Machine-learning estimates, not calculations

compound  system  method  pairing energy (isolated defects minus complex) for Al<sub>C</sub><sup>0</sup> + Nb<sub>C</sub><sup>+</sup> → (Al<sub>C</sub>–Nb<sub>C</sub>)<sup>+</sup> [eV]
cubic diamond (C)  Nb<sub>C</sub>-Al<sub>C</sub> associate  estimated DFT-HSE06  1.43